# Estimates from a network trained on simulations for known or invented materials (not simulated directly)

compound & space group & system & theory & diffusion energy barrier [eV] \\
\hline
MgGa$_{2}$O$_{4}$ (magnesium gallate) & Fd$\bar{3}$m, #227 & Mg$_{i}$ migration, ion charge: 2, path: the easiest & ML-r2SCAN on a learned potential's paths & 0.51 \\
HgAg$_{2}$GeTe$_{4}$ & I$\bar{4}$2m, #121 & silver vacancy (V$_{Ag}$) diffusion, ion charge: 1, path: the easiest & ML-r2SCAN on a learned potential's paths & 0.67 \\
Mg3CdS4 & Pmn21 & Cd migration by the interstitial mechanism, charge: 2, path: the easiest & ML-HSE06 on a learned potential's paths & 0.62 \\
ScAuO$_{2}$ & R$\bar{3}$m, #166 & Au$_{i}$ migration, ion charge: 1, path: the easiest & ML-HSE06 on a learned potential's paths & 0.26 \\
BeLi$_{6}$O$_{4}$ & P6$_{3}$mc, #186 & Li$_{i}$ migration, ion charge: 4, path: the easiest & ML-r2SCAN on a learned potential's paths & 0.51 \\
GdBiO$_{3}$ & Pnma, #62 & O$_{i}$ migration, ion charge: -2, path: the easiest & ML-HSE06 on a learned potential's paths & 1.11 \\
Sr2Ac3YH8O4 & I4/mmm & O migration by the vacancy mechanism, charge: -2, path: the easiest & ML-HSE06 on a learned potential's paths & 1.22 \\
Pt$_{9}$Pd$_{3}$In$_{3}$Zn & Fd$\bar{3}$m, #227 & Pd$_{i}$ migration, path: the easiest & ML-r2SCAN on a learned potential's paths & 0.58 \\
ZrS (zirconium monosulfide) & P$\bar{6}$m2, #187 & sulfur vacancy (V$_{S}$) diffusion, path: the easiest & ML-r2SCAN on a learned potential's paths & 3.23 \\
Ta$_{4}$Sr$_{5}$O$_{15}$ & P$\bar{3}$m1, #164 & strontium vacancy (V$_{Sr}$) diffusion, ion charge: 2, path: the easiest & ML-HSE06 on a learned potential's paths & 0.70 \\
Mg$_{15}$HfTb$_{4}$ & R$\bar{3}$m, #166 & magnesium vacancy (V$_{Mg}$) diffusion, path: the easiest & ML-r2SCAN on a learned potential's paths & 0.43 \\
Ti$_{2}$La$_{3}$O$_{8}$Cl & P1, #1 & Cl$_{i}$ migration, ion charge: -1, path: the easiest & ML-r2SCAN on a learned potential's paths & 0.41 \\